Estimates for ideal, clean interfaces

compound  theory  remark  result
P6/mmm HfB2(10-11) on Im-3m Fe(100)  ML-estimated r2SCAN+rVV10  -  work of interfacial separation 4.42 J/m2
YP(100) [Fm-3m] grown on C(0001) [P63/mmc]  ML-estimated r2SCAN+rVV10  -  work of interfacial separation 0.38 J/m2
Ce(111)/Y-terminated YB2(0001) (aluminium diboride structure)  ML-estimated r2SCAN+rVV10  this method has passed no lab check, and failed one on pairs that react  work of separation (WoS) 1.79 J/m2
PbS(110) [Fm-3m] grown on PbCl2(100) [Pnma]  ML-estimated r2SCAN+rVV10  -  work of interfacial separation 0.28 J/m2
Pmmn RuB2(110) on Fm-3m NaCl(110)  ML-estimated r2SCAN+rVV10  this method failed a lab check: work of separation  work of interfacial separation 0.7 J/m2
Al(110) [Fm-3m] grown on TaAs2(20-1) [C2/m]  ML-estimated r2SCAN+rVV10  -  work of interfacial separation 1.73 J/m2
PdSi(111) [Pnma] grown on LuN(100) [Fm-3m]  ML-estimated r2SCAN+rVV10  this method failed a lab check: work of separation  work of interfacial separation 1.54 J/m2
Sc2C(0001) [P-3m1] grown on SiS2(100) [Ibam]  ML-estimated r2SCAN+rVV10  this method failed a lab check: work of separation  work of interfacial separation 1.42 J/m2
YNi2(111) [Fd-3m] grown on Cu(100) [Fm-3m]  ML-estimated r2SCAN+rVV10  -  work of interfacial separation 3.09 J/m2
NbIr(100) [P4/mmm] grown on IrO2(100) [P42/mnm]  ML-estimated r2SCAN+rVV10  -  work of interfacial separation 5.3 J/m2
Ba(110)/VSi2(0001) (C40 structure)  ML-estimated r2SCAN+rVV10  this method has passed no lab check, and failed one on pairs that react  work of separation (WoS) 1.82 J/m2
Ta(110) [Im-3m] grown on Ti2Se(110) [Pnnm]  ML-estimated r2SCAN+rVV10  -  work of interfacial separation 3.57 J/m2
Ni3S2(21-31) [R32] grown on Ga(100) [Cmce]  ML-estimated r2SCAN+rVV10  -  work of interfacial separation 0.92 J/m2
I4/mmm Ba3In2O6(001) on P4/nmm PrOCl(001)  ML-estimated r2SCAN+rVV10  -  work of interfacial separation 0.5 J/m2
YH2(111) [Fm-3m] grown on CuS(0001) [P63/mmc]  ML-estimated r2SCAN+rVV10  -  work of interfacial separation 3.32 J/m2
Re(0001) [P63/mmc] grown on Mo3Ge(111) [Pm-3n]  ML-estimated r2SCAN+rVV10  -  work of interfacial separation 4.78 J/m2
Pm-3m HoTl(110) on Pm-3m VTc(110)  ML-estimated r2SCAN+rVV10  -  work of interfacial separation 3.26 J/m2
P-3m1 Hf2N2S(01-11) on I41/a BaWO4(101)  ML-estimated r2SCAN+rVV10  -  work of interfacial separation 0.77 J/m2
I4/mcm Zr2Si(101) on P42/ncm AuI(001)  ML-estimated r2SCAN+rVV10  this method failed a lab check: work of separation  work of interfacial separation 1.4 J/m2
R-3 Mo3Te4(01-12) on P-31m Ta2N(10-10)  ML-estimated r2SCAN+rVV10  -  work of interfacial separation 1.69 J/m2
SrAg5(0001) [P6/mmm] grown on Rh(111) [Fm-3m]  ML-estimated r2SCAN+rVV10  -  work of interfacial separation 3.02 J/m2
P63/mmc Zr(10-10) on Pnnm CuSe2(010)  ML-estimated r2SCAN+rVV10  -  work of interfacial separation 4.47 J/m2
LaMg3(111) [Fm-3m] grown on Co2MnSi(111) [Fm-3m]  ML-estimated r2SCAN+rVV10  -  work of interfacial separation 3.23 J/m2
Sr3P4(100) [Fdd2] grown on LaYO3(100) [Pnma]  ML-estimated r2SCAN+rVV10  -  work of interfacial separation 1.33 J/m2
PbZrO3(100) [Pbam] grown on AgLaOS(102) [P4/nmm]  ML-estimated r2SCAN+rVV10  -  work of interfacial separation 1.35 J/m2
Zr(10-11) [P63/mmc] grown on MoN(10-10) [P63mc]  ML-estimated r2SCAN+rVV10  -  work of interfacial separation 4.38 J/m2
ScNi2(110) [Fd-3m] grown on Rb2S(111) [Fm-3m]  ML-estimated r2SCAN+rVV10  this method failed a lab check: work of separation  work of interfacial separation 0.82 J/m2
RbO(001) [Immm] grown on CoO(100) [Fm-3m]  ML-estimated r2SCAN+rVV10  -  work of interfacial separation 0.31 J/m2
NbTe2(10-1) [C2/m] grown on LaMg3(100) [Fm-3m]  ML-estimated r2SCAN+rVV10  -  work of interfacial separation 1.4 J/m2
I41/a BaMoO4(112) on I4/mmm Tb2O2Te(102)  ML-estimated r2SCAN+rVV10  -  work of interfacial separation 0.93 J/m2
Hf(0001)/C-terminated Ti3AlC(111) (antiperovskite structure)  ML-estimated r2SCAN+rVV10  this method has passed no lab check, and failed one on pairs that react  work of separation (WoS) 4.7 J/m2
PdTe2(0001) [P-3m1] grown on SrWO4(101) [I41/a]  ML-estimated r2SCAN+rVV10  this method failed a lab check: work of separation  work of interfacial separation 0.32 J/m2